Surrogate-model predictions

- monoclinic HfO2, nearest-neighbor pair of a vacancy on the hafnium site and oxygen on the hafnium site: estimated HSE06 fixed-charge binding energy (q = -5) 0.3 eV